Surrogate-model predictions

ML-HSE06 run on β-Ga2O3, Na substituting for Ga and an empty O lattice site side by side finished: binding energy (positive if they attract) (Na_Ga(0) + v_O(+2) → Na_Ga–v_O(+2)) = 1.23 eV
ML-estimated HSE06 run on sapphire (Al2O3), nearest-neighbour configuration of Y at a site normally held by Al and one S atom in place of a host O atom (remark: shallow levels aren't counted) finished: (+4/+2) level measured from the valence band maximum = 0.75 eV
ML-predicted HSE06 run on alpha-GaN, complex of substitutional P on the Ga sublattice and a Li atom at an interstitial site finished: binding energy (Fermi level at mid-gap) = -0.9 eV
estimated HSE06 run on HfZrO4 (Pc), complex of an interstitial O atom and Sr on the Hf sublattice at nearest-neighbour separation, an ordered alloy (remark: shallow levels aren't counted) finished: (-2/-4) level measured from the valence band maximum = 2.53 eV
ML-estimated HSE06 run on 4H-SiC, Ga on the C sublattice next to substitutional Ga on the C site finished: binding energy (positive if they attract) (between neutral defects) = 0.9 eV
ML-estimated r2SCAN run on Si, Si-site Sn with an adjacent Si vacancy [+2], diamond-cubic finished: migration barrier = 1.73 eV
ML-estimated HSE06 run on wurtzite ZnO, K occupying one Zn site with a single Ag atom replacing Zn as its nearest neighbour finished: energy gain upon Ag_Zn(-1) + K_Zn(-1) → Ag_Zn–K_Zn(-2) = -0.37 eV
surrogate HSE06 run on α-quartz SiO2, Sc on Si's site next to Se on O's site finished: association energy for Sc_Si(0) + Se_O(+1) → Sc_Si–Se_O(+1) = 3.09 eV
ML-predicted HSE06 run on β-Si3N4, substitutional Sn on the Si sublattice beside B substituting for Si finished: binding energy when E_F lies at mid-gap = 0.23 eV
ML-predicted HSE06 run on zinc-blende InP (F-43m), N in place of one P atom paired with a V_P vacancy finished: binding energy for N_P(0) + v_P(+1) → N_P–v_P(+1) = 0.14 eV
surrogate HSE06 run on InGaZnO4 (P2/m), Sr_In substitution beside magnesium replacing a zinc atom, an ordered alloy finished: energy lowering upon pairing, Mg_Zn(0) + Sr_In(-1) → Mg_Zn–Sr_In(-1) = -0.02 eV
surrogate r2SCAN run on polar orthorhombic HfO2, Cr interstitial [+2] finished: kinetic barrier to long-range diffusion = 2.86 eV
surrogate HSE06 run on monoclinic ZrO2, extra, interstitial H atom beside In substituting for Zr finished: pair binding energy for a Fermi level at the host's own trapped hole's level = 0.01 eV
estimated HSE06 run on 2H-WS2, complex of a chlorine atom occupying a sulfur site and phosphorus in place of one sulfur atom finished: binding energy (positive if they attract) (Cl_S(+1) + P_S(-1) → Cl_S–P_S(0)) = 0.56 eV
ML-HSE06 run on wurtzite AlN (P63mc), Zr replacing an Al atom paired with a Ni interstitial finished: defect-pair binding energy for Zr_Al(0) + Ni_i(0) → Zr_Al–Ni_i(0) = 0.69 eV
ML-r2SCAN run on AlAs, Zr(i) with charge +4, zinc-blende finished: hopping barrier for long-range diffusion = 2.23 eV